Values estimated by a neural network for real and hypothetical materials (not calculations)

HgC4N2H4Br2 (space group Imma) was studied in ML-r²SCAN+rVV10, where its estimated band gap equals 2.14 eV.

Within ML-r2SCAN, GaCdLiS3 (space group Cc) is found to have an electronic permittivity by r2SCAN of 4.81.

In0.125Ga0.875As0.625Sb0.375/CdS on GaAs(001) was studied in ML-HSE06 + spin-orbit coupling (remark: this method failed a lab check), where its electron barrier from the first layer into the second equals -0.56 eV.

Co2Tl3CsO8 (space group P-3m1) was studied in ML-r2SCAN, where its mean electron effective mass equals 0.46 m_e.

Re on Mo's site in MoO3 (space group Pnma) was studied in an ML model of the study of a defect (r²SCAN, against HSE06's band edges, with one trapped carrier's self-interaction removed) (remark: further charges may be stable), where its defect's formation energy in mid-gap, under the growth that favours it equals 0.29 eV.

Within ML-r2SCAN, Au6Hf5Sr (space group P1) is found to have a formation energy of -0.53 eV/atom.

Cd12K2Te15 (space group P1) was studied in ML-r²SCAN+rVV10, where its bulk modulus equals 28.6 GPa.

Within ML-HSE06 + spin-orbit coupling, In0.75Ga0.25As/GaSb on InP(001) (remark: this method failed a lab check) is found to have an electron barrier from the first layer into the second of 0.99 eV.

the tungstia (010) surface (space group Pmn21) was studied in ML-r2SCAN, where its ionization energy equals 8.22 eV.

Cu5TlO3 (space group P-3m1) was studied in ML-r2SCAN, where its electronic permittivity by r2SCAN equals 7.04.

amorphous Zn59Si22In12Ge7 oxide was studied in ML-r2SCAN (remark: a learned potential made the glass), where its static dielectric constant equals 10.5.

Within an ML model of a learned potential, 78SiO2–14Ta2O5–7.9Y2O3 glass (mol%) is found to have a density of 3.74 g/cm³.

Within ML-r²SCAN+rVV10 with HSE06 band edges, AgMg(110) on BaO(110) (rock salt structure) is found to have an electron barrier of 0.38 eV.

Within ML-r²SCAN+rVV10, a film of 4H-CdBr2(0001) [4H polytype] on hexagonal BaAgSb(10-10) (remark: this method failed a lab check) is found to have a work of separation of 0.20 J/m².

the ZrDy2S5 (001) surface (space group Pnma) was studied in ML-r²SCAN+rVV10, where its surface energy equals 0.78 J/m2.

Within ML-r²SCAN+rVV10, amorphous Si66Al17Ba17 oxynitride with 30% N (remark: a learned potential made the glass) is found to have a density of 3.31 g/cm³.

Within ML-r²SCAN+rVV10, a film of orthorhombic BaPdS2(110) on cubic SrTiO3(110) (remark: this method failed a lab check) is found to have a work of separation of 0.58 J/m².

Within ML-r2SCAN, amorphous SiO2/HfO2 with a dipole layer of Po oxide (remark: a learned potential made the glass; this method failed a lab check; the HfO2 is largely crystalline) is found to have a threshold shift of -0.844 V.

CaGeC2 (space group Ibca) was studied in ML-r2SCAN, where its mean linear thermal expansion at 300 K equals 10.9 ppm/K.

PbTiO3/YSc0.25In0.75O3 on SrTiO3(001) was studied in an ML model of a dielectric-dependent hybrid + spin-orbit coupling (remark: this method failed a lab check), where its hole barrier from the first layer into the second equals 1.09 eV.

CrGdCl6 (space group C2) was studied in ML-r²SCAN+U+rVV10, where its hole mass equals 4.0 m_e.

amorphous La39Se30B25Zr6 oxide was studied in ML-r²SCAN+rVV10 (remark: a learned potential made the glass), where its Young's modulus equals 57 GPa.

Within ML-r2SCAN, GaPd6La2 (space group P-3m1) is found to have a shear modulus of 33.1 GPa.

GaN(000-1) covered by Ti5Sn3 was studied in ML-r2SCAN, where its interface energy equals -0.13 J/m².

Within ML-r²SCAN with HSE06 band edges, 4H-SiC(0001) covered by Zr2Si (remark: this method failed a lab check) is found to have an electron barrier of 1.18 eV.

Within ML-HSE06 + spin-orbit coupling, Al0.125Ga0.875As/GaAs0.75Sb0.25 on GaP(001) (remark: this method failed a lab check) is found to have an electron barrier from the first layer into the second of -0.14 eV.

BaNa6O4 (space group P42/nmc) was studied in ML-r2SCAN, where its estimated band gap equals 2.49 eV.

Within ML-r2SCAN, AuLaO3 (space group P21/c) is found to have an estimated band gap of 2.23 eV.

Within ML-r2SCAN, the ZnGeSiO5 (010) surface (space group Pc) is found to have a surface energy of 1.03 J/m2.

S3N (space group R-3m) was studied in ML-r2SCAN, where its bulk modulus equals 12.6 GPa.

Within ML-r²SCAN+rVV10 with HSE06 band edges, monolayer BiOI on Zn(10-10) (remark: this method failed a lab check) is found to have an electron barrier of -0.32 eV.

Within ML-r2SCAN, amorphous Ga51Sn40In9 oxide (remark: a learned potential made the glass) is found to have a static dielectric constant of 13.4.